Estimated by a model fitted to DFT

alpha-Al2O3 in R-3c, Ba replacing an Al atom next to Fe in place of one Al atom by ML-HSE06 (remark: shallow levels aren't counted) → transition level above valence band (-1/-2) 4.85 eV